Machine-learning estimates, not calculations

We ran estimated r²SCAN+rVV10 on the BaCu2S2(101)/hexagonal CdS(10-10) interface and found that its work of separation is 1.1 J/m².
When the Rh(110)/NaYS2(10-14) interface is calculated with estimated r²SCAN+rVV10 (remark: this method failed a lab check: work of separation), the work of separation is 2.1 J/m².
We ran estimated r²SCAN+rVV10 on the Bi(0001)/CrO2(101) interface and found that its work of separation is 0.8 J/m².
When the Cu2HgGeS4(001)/Ag3PO4(100) interface is calculated with estimated r²SCAN+rVV10, the work of separation is 0.7 J/m².
We ran estimated r²SCAN+rVV10 on Fm-3m Co2MnAl(110) on Pnma SrRuO3(100) and found that its work of separation is 3.1 J/m².
When Cmmm Ta5B6(010) on I41md TaP(001) is calculated with estimated r²SCAN+rVV10, the work of separation is 5.5 J/m².
We ran estimated r²SCAN+rVV10 on the LiTl(100)/TiGa3(112) interface and found that its work of separation is 1.4 J/m².
We ran estimated r²SCAN+rVV10 on the CoSi2(110)/Si(100) interface (remark: this method failed a lab check: work of separation) and found that its work of separation is 2.5 J/m².
We ran estimated r²SCAN+rVV10 on P4/mmm TaRu(110) on P-6m2 MoP(10-11) and found that its work of separation is 4.7 J/m².
When the CaCN2(11-20)/ThNiSn(110) interface is calculated with estimated r²SCAN+rVV10, the work of separation is 1.4 J/m².
We ran estimated r²SCAN+rVV10 on the Ag2BaSnS4(010)/InSe(0001) [P63/mmc] interface and found that its work of separation is 0.2 J/m².
We ran estimated r²SCAN+rVV10 on the Zr5Al3C(10-10)/Hf(10-11) interface and found that its work of separation is 3.4 J/m².